According to ML-r2SCAN+rVV10 with HSE06 band edges, MoSSe monolayer (S side down) contacted by Sn(100) (remark: this method failed a lab check) has an electron Schottky barrier of 0.35 eV.

According to ML-r2SCAN+rVV10 with HSE06 band edges, InSe monolayer contacted by Sc(0001) (remark: this method failed a lab check) has an electron Schottky barrier of 0.91 eV.

According to ML-r2SCAN+rVV10 with HSE06 band edges, MoS2 monolayer contacted by Y(10-10) (remark: this method failed a lab check) has an electron Schottky barrier of 0.64 eV.

According to ML-r2SCAN+rVV10 with HSE06 band edges, GaTe monolayer contacted by RhTe2 (remark: this method failed a lab check) has an electron Schottky barrier of 1.07 eV.